CsFe4Te4 in Imm2, N on Te's site by ML-r²SCAN+rVV10 with HSE06 band edges (remark: further charges may be stable) => transition level above valence band (0/-1) 0.48 eV
LuSn₂BiB₄O₁₁ in No. 143, nitrogen at the oxygen position (N_O) by ML-DD-RSH-CAM (remark: further charges may be stable) => transition level above valence band (0/-1) 1.52 eV
Ba₃As₁₄ in No. 14, beryllium at the arsenic position (Be_As) by ML-HSE06 hybrid DFT (remark: further charges may be stable) => transition level above valence band (0/-1) 0.38 eV
CaGa₄Se₇ in No. 31, gallium antisite on the calcium site (Ga_Ca) by ML-HSE06 hybrid DFT (remark: further charges may be stable) => transition level above valence band (0/-1) 1.34 eV